Ni2 Ti1 is described by an ML-estimated hardness of 5.8 GPa.
Similarly, the ML-estimated hardness of BiH3 is 39.0 HV.
Key facts about Cu1 Mn2
• ML-estimated Vickers hardness: 7.6 GPa
Take the ML-estimated H_V of C1 Ge1 Hf2 (P63/mmc) to be 5.2 gigapascals.
Os1 Se1 Sm1 has an ML-estimated hardness of 6.3 GPa at room temperature.